Output of a DFT surrogate for known or invented materials (not first-principles results):

SnGeP4 [P1] by ML-HSE06 => E_f 0.0 eV per atom
Mg2Ti3O8 [P4_332] by ML-r²SCAN => bulk modulus B_0 135 GPa
RuGe [P4_2mc], vacancy-mediated ruthenium self-diffusion, path: the easiest by ML-r²SCAN on a learned potential's paths => E_mig 2.9 eV
Eu3TaAs3O [Pnma] by ML-r²SCAN+rVV10 => free-carrier plasma frequency 0.5 eV
HfPdO3 [R-3], (0001) surface, from the bulk band edges by ML-HSE06 => IP 6.1 eV
BaGe0.25Hf0.75O3/Pb0.5Sr0.5ZrO3 heterojunction, coherently strained to (001)-oriented SrZr0.5Hf0.5O3 by an ML model of a dielectric-dependent hybrid+SOC (remark: this method failed a lab check) => conduction band step from the first layer to the second layer -0.4 eV
Ba3Ca3P4Se16 [P-1] by ML-r²SCAN => bulk modulus B_0 26 GPa
FrCr5Se8 [C2/m] by ML-r²SCAN => effective mass (holes) 1.3 m_0
CuInZrSe3 [Cmcm], point defect Ge_Zr by ML-r²SCAN with HSE06 band edges (remark: further charges may be stable) => E(0/-1) - E_VBM 0.4 eV
RuVO4 [I4_1/amd], point defect Vac_Ru^{×}, ruthenium-rich environment by ML-r²SCAN => formation enthalpy 1.7 eV
Sr3Fe gate on a-HfO2, interfacial oxygen 2 nm⁻² by ML-r²SCAN (remark: a learned potential made the glass; this method failed a lab check) => EWF 3.3 eV
LiAl3SiAs2(11-20) slab [P3m1] by ML-r²SCAN => E_surf 0.8 J m-2
RbKPdAs(110) slab [Ama2] by ML-r²SCAN+rVV10 => E_surf 0.4 J m-2
SrSi4O9 [P-6c2] by ML-r²SCAN => α_V/3 at 300 K 3 ×10⁻⁶ K⁻¹
BP(111)B (F-43m)/SiO2(001) (I-42d) interface by ML-r²SCAN+rVV10 (remark: this method failed a lab check) => work of separation W_sep 2.1 J m-2
amorphous Te16Mg4Sb49Se31 by an ML model of a learned potential => density 5.6 g/cm³